Values estimated by a neural network for known or invented materials

| Crystal | Symmetry | Functional | Mean linear thermal expansion coefficient at 300 K from r2SCAN [×10⁻⁶ K⁻¹] |
|---|---|---|---|
| lutetium yttrium aluminum oxide (LuYAl2O6) | Cc | ML-r2SCAN, quasi-harmonic to first order | 7.3 |
| strontium molybdenum oxide (SrMoO4) | I41/a | ML-r2SCAN, quasi-harmonic to first order | 12.0 |